formula	functional	interfacial dipole energy [eV]
AlInP$_{2}$(100) [zincblende (110)]/KAlF$_{4}$(001) interface	ML-r2SCAN+rVV10	0.54